Slide 4: HgSb2Te4 at a glance
ML-estimated workfunction: 4.1 eV